# Neural-network predictions for materials that may not exist

With ML-r2SCAN+rVV10, we obtain for Sn2SrSe3 (P-3m1) a distance to the next conduction band of 0.7 eV. Calculations on Ni4Ga5CaBa (R3m) with ML-r2SCAN yield a lowest plasma frequency of 2.4 eV.